InP3O9 (space group C2221), at 300 K | ML-r²SCAN | isotopically pure lattice thermal conductivity 1.4 W/(m K)
HfTe2Pt3O12 (space group P31m, No. 157), evaluated at temperature T = 300 K | ML-r²SCAN | isotopically pure lattice thermal conductivity 9 W/(m K)